# Estimates from a network trained on simulations for known or invented materials (not calculations)

MgAl4S7 (R32), at 300 K by ML-r2SCAN+rVV10 -> isotopically pure lattice thermal conductivity 6 W/(m K)
Mn10V3O13F13 (P-1), for T = 300 K by ML-r2SCAN+U -> isotopically pure lattice thermal conductivity 3 W/(m K)